# Learned estimates of DFT results for possibly hypothetical materials (not simulated directly)

ML-r2SCAN meta-GGA predicts that PaCu6O8Br (Fm-3m) has a states at the Fermi level of 0.08 per eV per atom.

ML-r2SCAN+rVV10 shifted to the HSE06 gap predicts that monoclinic Ta7TiO7F25 (P2/c) has a birefringence at 589 nm of 0.15.

ML-HSE06 hybrid DFT gives orthorhombic CaPd2(VO4)2 (Fddd) an estimated least direct gap of 2.5 eV.

ML-r2SCAN meta-GGA predicts that tetragonal Sr2SiB2O7 (P-421m) (calculated at 300 K) has a tunnelling percent of conductivity of 5.

ML-r2SCAN meta-GGA predicts that tetragonal MgHfNiAu (I4mm) has a mean interband ε2 from 800 to 2500 nm of 29.

ML-r2SCAN+rVV10 predicts that LiZnP (110) (F-43m) on a RbPrSe2 (10-11) (R-3m) substrate has an interface dipole of 1.0 eV.

ML-r2SCAN+U predicts that tetragonal Hg5Sm8Mn4O21 (I4/m) has an elastic constant (C44) of 33 GPa.

ML-r2SCAN meta-GGA gives Mn2CoGe (Imm2) a largest atomic moment of 3.6 μB.

ML-HSE06 hybrid DFT predicts that hexagonal LuTa7O19 (P-6c2) has a birefringence of 0.05.

ML-r2SCAN+rVV10 shifted to the HSE06 gap predicts that triclinic Se18H15VO3 (P-1) has a refractive index at 589 nm of 2.5.

ML-r2SCAN+rVV10 and r2SCAN predicts that triclinic Ba(AsF6)F (P-1) has a hole Frohlich coupling of 18.

ML-r2SCAN meta-GGA gives LiY14Mg6In4Pt9 (P1) an elastic constant (C12) of 61 GPa.